Estimates from a network trained on simulations for known or invented materials.

formula & space group & system & method & remark & result \\
\hline
Zr4Sc3AlO12 & Pm-3m & - & ML-DFT-r2SCAN & - & formation energy -3.33 eV/atom \\
RbPdGa2 & R-3m & - & ML-r2SCAN+rVV10 & - & bulk modulus 37.5 GPa \\
Y$_{2}$InGaGe & Pmc2$_{1}$, #26 & (201)-oriented surface & ML-RPBE & - & adsorption energy of H by RPBE -0.38 eV \\
rock-salt KF(100) grown on orthorhombic BiInO$_{3}$(100) & - & - & ML-r2SCAN+rVV10 & this method failed a lab check & work of separation 0.45 J/m² \\
Ti$_{3}$Hf$_{4}$Ir$_{5}$ & Cc, #9 & (010)-oriented surface & ML-DFT-r2SCAN & - & work function 3.95 eV \\
Bi(0001) on a PbF$_{2}$(110) (fluorite structure) substrate & - & - & ML-r2SCAN+rVV10 with HSE06 band edges & - & electron barrier 2.53 eV \\
HoEr$_{3}$In$_{4}$S$_{12}$ & C2/c, #15 & - & ML-DFT-HSE06 & 4f levels left out & predicted band gap 2.86 eV \\
CaYAgTe2S & Cmcm & - & ML-DFT-HSE06 & - & predicted band gap 1.44 eV \\
N impurity in Ni at T = 800 K & - & - & ML-DFT-r2SCAN & - & free energy of segregation to grain boundaries -0.81 eV \\
ordered Mg$_{0.5}$Cd$_{0.5}$S & P-4m2, #115 & Cd$_{S}$ center & ML-r2SCAN with HSE06 band edges & further charges may be stable & transition level above valence band (+1/0) 2.34 eV \\
ZnAl$_{2}$SnSb$_{4}$ & I-4, #82 & B$_{Sb}$ center, growth conditions most conducive to defect formation & ML-r2SCAN+rVV10 with HSE06 band edges & further charges may be stable & formation energy with Fermi level in mid gap 2.45 eV \\
Na$_{13}$Zn$_{2}$ & P-1, #2 & (113)-oriented surface & ML-r2SCAN+rVV10 & - & work function 2.84 eV \\